Calculated results with some random noise added

crystal  symmetry  system  theory  remark  result
α-Al2O3  R-3c  carbon substituting for oxygen  approximate HSE06  -  transition level above valence band (0/-1) 3.86 eV
wurtzite ZnO  P63mc  Mg on the Zn sublattice paired with Mg on the Zn sublattice at nearest-neighbour distance  approximate HSE06  -  binding energy (positive if they attract) (between neutral defects) -0.24 eV
HfZrO4  Pc  V_O-H_i pair, an ordered alloy  approximate HSE06  the atom fills the vacancy  transition level below conduction band (+1/-1) 0.79 eV
3C-SiC  F-43m  vacant C site beside substitutional N on the C sublattice  approximate HSE06  -  binding energy at E_F = the conduction band's bottom 0.65 eV
rock-salt MgO  -  N_O-N_O complex  approximate HSE06  -  +2/-1 transition level relative to the CBM (downward) 4.62 eV
hafnon, HfSiO4  -  Hf vacancy beside Si at a Hf site  approximate HSE06  the host may rearrange around Si_Hf–v_Hf(+3); the host may rearrange around v_Hf(+2)  energy lowering upon pairing, Si_Hf(+1) + v_Hf(+2) → Si_Hf–v_Hf(+3) 1.88 eV
bulk hexagonal BN  -  Al atom occupying a B site next to a vacant N site  approximate HSE06  Al_B–v_N(-1) has rearranged away from the named sites  defect-pair binding energy for Al_B(0) + v_N(-1) → Al_B–v_N(-1) 3.09 eV
zinc-blende SiGe  F-43m  complex of the Ge vacancy and a vacancy on the Si site, an ordered alloy  approximate HSE06  v_Ge–v_Si(0) can rearrange into a lower defect; v_Ge–v_Si can rearrange into a lower defect  +1/0 thermodynamic level (from VBM) 0.42 eV
hexagonal La2O3  -  Si_int in the +4 charge state  approximate r2SCAN  The lowest form's or the saddle's largest moves, in the smaller cell and then in HSE06, add up to over 0.8 Å, so HSE06's value is less sure  migration barrier (within the (0 0 1) plane) 2.69 eV
monoclinic HfO2  P21/c  Sc-on-Hf substitution and the La-on-Hf substitution side by side  approximate HSE06  the host may rearrange around La_Hf–Sc_Hf(+1); a lower state of La_Hf–Sc_Hf(+1) may be missing; the host may rearrange around La_Hf(+1)  stabilization energy of the pair in La_Hf(+1) + Sc_Hf(0) → La_Hf–Sc_Hf(+1) 2.26 eV
tungstenite (WS2)  P63/mmc  Cl on S's site next to Mo on W's site  approximate HSE06  -  binding energy (positive if they attract) (Fermi level at the valence band's top) 0.24 eV
monoclinic ZrO2  -  interstitial fluorine beside yttrium replacing a zirconium atom  approximate HSE06  Y_Zr–F_i(0) can rearrange into a lower defect; the host may rearrange around Y_Zr–F_i(0); Y_Zr–F_i can rearrange into a lower defect; F_i(+1) can rearrange into a lower defect; F_i can rearrange into a lower defect  pair binding energy (Y_Zr(-1) + F_i(+1) → Y_Zr–F_i(0)) 2.17 eV
ZnS  F-43m  B interstitial with charge -1, zinc-blende  approximate HSE06  -  migration barrier (in all three dimensions) 0.67 eV
ZrSiO4  I41/amd  diffusing Ge interstitials with charge 0, zircon-type  approximate r2SCAN  -  rate-limiting migration barrier (along [0 0 1]) 0.24 eV
bixbyite In2O3  Ia-3  F interstitial next to the Mo-on-In substitution  approximate HSE06  F_i can rearrange into a lower defect  energy lowering upon pairing, Mo_In(+2) + F_i(-1) → Mo_In–F_i(+1) 1.33 eV
bixbyite Sc2O3  -  nearest-neighbour configuration of F at a site normally held by O and substitutional Mg on the Sc site  approximate HSE06  a level of F_O–Mg_Sc(-2) may be missing  energy released by the reaction F_O(-1) + Mg_Sc(-1) → F_O–Mg_Sc(-2) 0.1 eV
β-Si3N4  -  Hf_Si-P_Si pair  approximate HSE06  -  binding energy of the neutral pair 1.5 eV
GaN  P63mc  ruthenium migration by the interstitial mechanism, wurtzite, charge +2  approximate HSE06  At the highest saddle the closed shell isn't the lowest electronic state; If the spin changes on the way, to 2 unpaired electrons, the barrier in r2SCAN could be as low as 2.25 eV; If the spin changes on the way, to 2 unpaired electrons, the barrier in HSE06 could be as low as 2.46 eV  migration barrier (within the (0 0 1) plane) 2.69 eV
β-Ga2O3  C2/m  nearest-neighbor pair of N replacing an O atom and Hf substituting for Ga  approximate HSE06  -  binding energy with pair and constituents neutral 2.37 eV
InGaZnO4  P2/m  Mg_Zn-Si_Ga pair, an ordered alloy  approximate HSE06  -  binding energy (positive if they attract) (Mg_Zn(0) + Si_Ga(+1) → Mg_Zn–Si_Ga(+1)) 0.28 eV
w-AlN  -  Ca on Al's site  approximate HSE06  -  +1/0 thermodynamic level (from VBM) 0.45 eV
TiO2  I41/amd  interstitial F atom in the +1 charge state, anatase  approximate r2SCAN  At the highest saddle the closed shell isn't the lowest electronic state  migration barrier (within the (0 0 1) plane) 2.77 eV
alpha-quartz SiO2  P3221  nearest-neighbour configuration of Hf occupying one Si site and an extra K atom between lattice sites  approximate HSE06  the host may rearrange around Hf_Si–K_i(0)  neutral complex dissociation energy 1.09 eV
germanium  -  As_Ge substitution next to silicon replacing a germanium atom  approximate HSE06  -  binding energy (positive if they attract) (As_Ge(+1) + Si_Ge(0) → As_Ge–Si_Ge(+1)) -0.16 eV
cubic CdTe  -  complex of phosphorus at a tellurium site and a missing cadmium atom  approximate HSE06  P_Te–v_Cd(+3) can rearrange into a lower defect; P_Te–v_Cd can rearrange into a lower defect; the host may rearrange around P_Te(+1)  binding energy (Fermi level at the valence band's top) 2.1 eV
diamond cubic Si  -  In_Si-Cu_i complex  approximate HSE06  at or just beyond a band edge in HSE06  +1/0 charge-state transition energy above the VBM -0.41 eV
wurtzite BeO  -  S(O) diffusing via V(O) in the +2 charge state  approximate r2SCAN  -  diffusion barrier (within the (0 0 1) plane) 2.59 eV
cubic Y2O3  -  Al occupying one Y site directly beside Ca at a site normally held by Y  approximate HSE06  -  ε(0/-1) − E_V 0.9 eV
zinc-blende GaAs  F-43m  As_Ga substitutional defect in the first coordination shell of the Cu-on-Ga substitution  approximate HSE06  -  neutral binding energy 1.84 eV
TiC  Fm-3m  vacancy-mediated ruthenium diffusion, rock-salt, on Ti's site, paired with a vacancy of Ti  approximate r2SCAN  The search reached its limit of time before it had tried every likely hop, so a lower path is likelier than usual; The C atoms round a vacancy of Ti can bond to each other in many ways, of which a search meets only some  migration barrier (in all three dimensions) 5.3 eV